README: all listed values are machine-learned estimates of what the stated method would give and should not be cited as calculations or measurements. Some random noise has been added.

Using ML-r2SCAN+rVV10, we find that the interfacial work of separation (both surfaces relaxed, impurity retained by the one that binds it more strongly) for Ag(111) deposited over Cl at 6.9 atoms per nm² on HfO2(001) (baddeleyite structure) (remark: this method failed a lab check: a work of adhesion's change between two substrates) is 0.41 J/m².
We consider the Ag(111)/Al-ended Ti2AlC(0001) (211 MAX structure) stack with Cl at 0.56 monolayer coverage between the layers (remark: this method has passed no lab check, and failed one on pairs that react), for which the ML-r2SCAN+rVV10 relaxed interfacial work of separation is about 0.4 J/m².
The ML-r2SCAN data give the relaxed film-substrate work of separation for Pt(001)/PtCoO2(01-12) (delafossite structure) with F impurities at 1.0e15 cm⁻² between film and substrate (remark: not checked against measurements) as about 1.6 J/m².
The relaxed separation work (lower of the values for leaving the impurity on the film or on the substrate) that ML-r2SCAN+rVV10 assigns to Ag(111) bonded to Ni2Si(210) (Co2Si structure) with a sheet density of 2.4e14 N atoms per cm² in between (remark: this method has passed no lab check, and failed one on pairs that react) is about 2.1 J/m2.
The ML-r2SCAN prediction for the work of separation of Ag(111) bonded to TiO2(110) (rutile structure) with a sheet density of 4.4e14 Ti atoms per cm² in between (remark: not checked against measurements) is 1.1 J/m².
The ML-r2SCAN result for the relaxed separation energy per unit area of the Zn(0001)/V-ended A15-type V3Si(111) junction incorporating 4.0 atoms/nm² of B (remark: not checked against measurements) is 2.7 J/m2.
Density functional theory with ML-r2SCAN+rVV10 puts the relaxed work of separation (impurity left on the energetically preferred surface) for a film of Os(0001) on C-ended WC(0001) (tungsten carbide structure) with a sheet density of 1.1e15 Mn atoms per cm² at the interface (remark: this method has passed no lab check, and failed one on pairs that react) at 4.5 J/m2.
Result for the Ni(001)/baddeleyite-type ZrO2(-111) interface after the addition of Cl at an areal density of 13.5 nm^-2 (remark: this method failed a lab check: a work of adhesion's change between two substrates), ML-r2SCAN+rVV10 level, work of separation after relaxation: 0.9 J/m2.
ML-r2SCAN+rVV10 | In(101) in contact with TaSi2(11-21) (C40 structure) across an interface containing H impurities at 6.9e14 cm⁻² (remark: this method has passed no lab check, and failed one on pairs that react) | relaxed work of separation | 1.19 J/m2
For an interface holding 9.5 atoms of H per square nanometre between CuZn(110) and ZrN(001) (rock salt structure) (remark: this method has passed no lab check, and failed one on pairs that react), the relaxed separation work (lower of the values for leaving the impurity on the film or on the substrate) at the ML-r2SCAN+rVV10 level of theory is 1.5 J/m².
When rock salt-type SrO(001) coated with In(101), with 4.2 B atoms per square nanometre at the boundary (remark: this method failed a lab check: a work of adhesion's change between two substrates) is treated with ML-r2SCAN+rVV10, the relaxed separation work is 1.0 J/m2.
At the ML-r2SCAN+rVV10 level, the relaxed separation work (lower of the values for leaving the impurity on the film or on the substrate) for an overlayer of Pt(111) on SnO2(101) (rutile structure) with 5.5 F atoms per square nanometre at the buried interface (remark: this method failed a lab check: a work of adhesion's change between two substrates) is about 2.0 J/m2.
In this work, the work of separation (relaxed separated slabs minus the joined interface, per unit area, with the impurity on its preferred side) for a film of Ir(001) on ZrO2(-111) (baddeleyite structure) with an amount of O equivalent to 1/2 ML at the interface (remark: this method failed a lab check: a work of adhesion's change between two substrates) at the ML-r2SCAN+rVV10 level is about 1.3 J/m2.
If you need the separation energy per unit area (after relaxation, impurity kept on the side that minimizes the energy) for TiAl(101) in contact with TaN-ended Ta2N(11-21) (ε-Fe2N structure) across an interface containing Ti at an areal density of 8.8 nm^-2 (remark: not checked against measurements), ML-r2SCAN gives 3.47 J/m².
The ML-r2SCAN+rVV10 functional places the work of separation (relaxed, with the impurity staying on whichever surface gives the lower energy) for the Y(0001)/anti-CdI2-type Ta2C(01-11) interface with a sheet density of 7.2e14 Zr atoms per cm² (remark: this method has passed no lab check, and failed one on pairs that react) at 2.3 J/m².
For an overlayer of Sn(100) on TaN(001) (rock salt structure) with 12.5 atoms/nm² of H at the buried interface (remark: this method has passed no lab check, and failed one on pairs that react), the relaxed separation energy per unit area at the ML-r2SCAN+rVV10 level of theory is 1.1 J/m².
At the ML-r2SCAN level, the relaxed interfacial work of separation for Ta(110) on CaF2(111) (fluorite structure) with Cl at 0.62 monolayer coverage between them (remark: not checked against measurements) is 0.0 J/m2.
